monoclinic Mg16Ir2PdAu3 (P2, No. 3) was studied in ML-r2SCAN, where its daylight through a 10 nm film equals 26.6 %. Sr4Cu2O7 (Cmmm) was studied in ML-r²SCAN shifted to the HSE06 gap+SOC, where its birefringence at long wavelengths equals 0.43.